Estimates for ideal, clean interfaces

YZn(100) (Pm$\bar{3}$m) deposited on PdGa(100) (P2$_1$3) by ML-r²SCAN+rVV10 => interface separation energy 3.1 J/m²
P6222 NbGe2(10-10) on C2/m CuAl(001) by ML-r²SCAN+rVV10 => interface separation energy 2.8 J/m²
CuAu(101) in contact with HfO$_2$(210) (polar orthorhombic hafnia type) by ML-r²SCAN+rVV10 (remark: this method failed a lab check: a work of adhesion's change between two substrates) => work of interfacial separation per unit area 1 J/m²
Ir(111) in contact with anti-anatase-type Mo$_2$N(100) by ML-r²SCAN+rVV10 (remark: this method has passed no lab check, and failed one on pairs that react) => work of interfacial separation per unit area 4.2 J/m²